Estimates, from a fitted model

ML-estimated band gap E_g [eV]
I3NiRb | 1.48
Hg7SnLaBr6N5 | 1.89
Rb2Mn2.96Cr0.04O4 (Ibam) | 2.62
Ga0.75Al0.25As0.28Sb0.72 | 0.99
Mg3Bi1.92Rh0.08 | 0.30
Zn0.6Mn2.4O4 | 2.00
SnS0.9O0.1 (Pnma) | 1.14
Sm0.5Nd1.5Te3 (Pnma) | 0.77
Cr0.9Fe0.1SiTe3 | 0.40
SiMg0.58Mn0.42N2 (Pna2_1) | 3.92
CuP15 (P-1) | 1.31
GdAg6N9O27 | 3.27
CsSnI1.31Br1.69 | 1.55
YSc(FeO3)2 | 1.86
Rb2TeS4 (C2/m) | 2.17
In2Sr2Se5 | 2.17
Cs2SeBr6 | 2.19
La2Ge0.97Sn0.03S5 | 2.56
Ge0.98Sn0.02S | 1.57
Cs2Ca2Cu3F12 | 3.84
Ba2As0.72Bi1.28Se5 | 1.03
Ir0.67S1.96Se0.04 | 1.58
Si2S3 | 3.23
FeSe0.12S0.88 | 0.60
MgNiMo2.97P0.03O8 | 1.42
Zn0.95Be0.05Se | 2.79
PrGeNO2 | 3.58
Ag2SiTe3 | 0.88
Ge0.05Pb0.95O | 2.43
Cr3CuHfO12 | 1.52
InPSe0.12S3.88 | 3.18
SnCu2Y2O7 | 2.15